Estimated by a model fitted to DFT

crystal	symmetry	system	functional	result
cubic BN	-	complex of the C-on-B substitution and the In-on-B substitution at nearest-neighbour separation	ML-predicted HSE06	charge-neutral pair binding energy 0.48 eV
wurtzite AlN	-	V_N defect with As occupying one N site as its nearest neighbour	ML-HSE06	E_B (neutral) 0.94 eV
diamond-cubic Ge	Fd-3m	complex of N at a site normally held by Ge and a single Te atom replacing Ge at nearest-neighbour separation	ML-predicted HSE06	binding energy with the Fermi level at mid-gap 1.76 eV
Hf0.5Zr0.5O2 in hafnia's polar orthorhombic form, with Hf and Zr in alternate (001) planes	-	Al on Zr's site next to Se on O's site	ML-predicted HSE06	binding energy evaluated at the host's own trapped hole's level 3.19 eV
rock-salt MgO	-	1NN complex of the Zr-on-Mg substitution with a single C interstitial	surrogate HSE06	association energy for Zr_Mg(+2) + C_i(+3) → Zr_Mg–C_i(+5) -2.46 eV
wurtzite GaN	P63mc	extra N atom between lattice sites and Be substituting for Ga side by side	estimated HSE06	energy lowering upon pairing, Be_Ga(0) + N_i(+2) → Be_Ga–N_i(+2) 2.75 eV
silicon	-	C substituting for Si adjacent to a single P atom replacing Si	ML-HSE06	binding energy for all-neutral constituents -0.09 eV
4H-SiC	P63mc	1NN complex of the Mn interstitial with Be substituting for Si	surrogate HSE06	binding energy (positive if they attract) (Be_Si(-2) + Mn_i(+1) → Be_Si–Mn_i(-1)) 2.4 eV
monoclinic HfO2	-	1NN complex of S at a site normally held by O with the Ni interstitial	surrogate HSE06	binding energy when E_F lies at the conduction band's bottom 0.76 eV
crystalline InGaZnO4, with Ga and Zn ordered in rows	-	Lu at a site normally held by In in the first coordination shell of Zn substituting for In	estimated HSE06	pair binding energy for a Fermi level at the valence band's top 0.14 eV
tungstenite (WS2)	P63/mmc	complex of a Na_W substitution and sulfur on the tungsten site	surrogate HSE06	fixed-charge binding energy for Na_W(-2) + S_W(0) → Na_W–S_W(-2) 1.14 eV
zinc-blende GaAs	-	nitrogen in place of one arsenic atom next to a Mn_i interstitial	ML-HSE06	binding energy (positive if they attract) (N_As(0) + Mn_i(+2) → N_As–Mn_i(+2)) 0.18 eV
monoclinic ZrO2	-	Re substituting for Zr paired with substitutional Sb on the Zr sublattice	ML-predicted HSE06	energy gain upon Re_Zr(+1) + Sb_Zr(-1) → Re_Zr–Sb_Zr(0) 0.34 eV
alpha-Al2O3	R-3c	S on O's site next to interstitial H	ML-predicted HSE06	complex binding energy, S_O(+2) + H_i(+1) → S_O–H_i(+3) -0.28 eV
2H-MoS2	-	nearest-neighbor pair of rhenium on the molybdenum site and sodium replacing a molybdenum atom	estimated HSE06	charge-neutral pair binding energy 1.75 eV
hafnon, HfSiO4	-	Al_Hf-F_O complex	estimated HSE06	charge-conserving binding energy for Al_Hf(-1) + F_O(-1) → Al_Hf–F_O(-2) -0.16 eV
hexagonal La2O3	-	nitrogen on the oxygen site beside gallium at a lanthanum site	estimated HSE06	reaction energy gain for Ga_La(-2) + N_O(-1) → Ga_La–N_O(-3) 0.07 eV
SiGe, ordered as zinc blende (the real alloy is random)	-	N on Ge's site next to a vacancy of Ge	estimated HSE06	binding energy for E_F pinned at mid-gap 1.15 eV
litharge-type SnO	-	Si on Sn's site next to Te on O's site	ML-predicted HSE06	binding energy associated with Si_Sn(0) + Te_O(0) → Si_Sn–Te_O(0) 0.35 eV
rhombohedral LaAlO3	-	nearest-neighbour pair of Br at a site normally held by O and one Ti atom in place of a host Al atom	ML-predicted HSE06	binding energy when E_F lies at the valence band's top -0.29 eV
bixbyite Y2O3	-	interstitial O beside Lu on the Y site	ML-predicted HSE06	neutral binding energy 0.08 eV
wurtzite ZnO	-	S atom occupying an O site beside C replacing an O atom	estimated HSE06	binding energy (positive if they attract) (C_O(+4) + S_O(0) → C_O–S_O(+4)) 0.79 eV
bixbyite In2O3	-	Ti_In substitution beside Sc in place of one In atom	estimated HSE06	binding energy (Fermi level at the host's own trapped hole's level) -0.11 eV